Properties predicted by machine learning for real and hypothetical materials (not calculations):

barium scandium americium oxide Ba3Sc2AmO9 [P-3m1] by ML-r2SCAN → electronic permittivity 5.59
Cs6La2Sb3IrO12 [Cmm2] by ML-r2SCAN → electronic permittivity by r2SCAN 3.76
Sc2Te2S [R-3m] by ML-r2SCAN → electronic permittivity 9.8
barium niobium oxide Ba3Nb2O8 [R-3m] by ML-r2SCAN → electronic permittivity 3.55
RbUCo2Si3Te5 [P63/mmc] by ML-r2SCAN → electronic permittivity by r2SCAN 12.0
HfTe3S8 [Im-3m] by ML-HSE06 → electronic permittivity 11.7
cesium beryllium oxide Cs4Be3O5 [C2/c] by ML-r2SCAN → electronic permittivity 2.94
ZnAl2SiN4 [P-1] by ML-HSE06, on the structure from r2SCANh → electronic permittivity in HSE06 4.32
calcium aluminum oxide Ca3Al2O6 [Pbcn] by ML-r2SCAN → electronic permittivity by r2SCAN 3.11
CaP2O6 [P42nm] by ML-HSE06 → electronic permittivity 2.43
C5H2Br2S3 [P21/c] by ML-r2SCAN and r2SCAN+rVV10 → electronic permittivity 3.81
Na4NiRhO6 [C2] by ML-HSE06 → electronic permittivity 6.30
CaMg14VMoO19 [P21/c] by ML-HSE06 → electronic permittivity 3.24
actinium beryllium zinc oxide Ac4Be2ZnO9 [P2/m] by ML-HSE06 → electronic permittivity 3.91
CsNaGeSn5As6 [P21/m] by ML-r2SCAN → electronic permittivity by r2SCAN 10.0
sodium tantalum oxide NaTaO3 [Ama2] by ML-HSE06 → electronic permittivity 4.15
CuSc2PS2 [R3m] by ML-r2SCAN → electronic permittivity by r2SCAN 11.4
Sr3Nb5V3Mo2O26 [Cm] by ML-HSE06 → electronic permittivity 4.79
lutetium tantalum oxide LuTaO4 [C2/c] by ML-r2SCAN → electronic permittivity by r2SCAN 4.41
strontium palladium fluoride SrPdF5 [C2/c] by ML-HSE06 → electronic permittivity 2.76
lanthanum carbide La4C3 [I-43d] by ML-r2SCAN → electronic permittivity 15.8
copper aluminum oxide CuAl3O6 [P-3m1] by ML-HSE06 → electronic permittivity 4.53
Fe8CuSi3Ge4O24 [P21] by ML-r2SCAN and HSE06 → electronic permittivity 3.76
K3SbS3 [P213] by ML-r2SCAN → electronic permittivity by r2SCAN 3.71